A fitted model's guesses for materials that may not exist (not first-principles results).

With ML-r²SCAN, we obtain for Zn$_4$Gd$_6$O$_{12}$Se (I$\bar{4}$3m) a mean lattice thermal conductivity with one isotope of each element at 300 K by the Boltzmann equation in r2SCAN of 3.8 W/(m K). Calculations on K$_2$Cu$_2$ThS$_4$ (C2/m) (at 300 kelvin) with ML-r2SCAN+rVV10 yield an isotopically pure lattice thermal conductivity of 1.76 W/(m K).